Machine-learning estimates, not calculations

We ran ML-predicted r2SCAN+rVV10 on P63mc MoN(10-10) on Fm-3m LiH(100) (remark: this method failed a lab check: work of separation) and found that its work of separation per unit area is 1.47 J/m².
We ran ML-predicted r2SCAN+rVV10 on Ta$_{2}$C(01$\bar{1}$1)/Os(0001) and found that its work of separation per unit area is 4.87 J/m².